At ambient conditions the ML-estimated volume modulus of the scandium gallium nitride Sc0.13Ga0.87N is 200 gigapascals.

Does anyone have the ML-estimated melting temperature of Sc57Mn13 handy?
It's 1400 K.